Rough figures, taken from calculations and perturbed at random

{"compound": "cubic Y2O3", "space_group": "Ia-3", "system": "Ca on Y's site", "method": "approximate hybrid DFT (HSE06)", "remark": "the host may rearrange around Ca_Y(+1)", "donor level (0/+) above E_v [eV]": 0.44}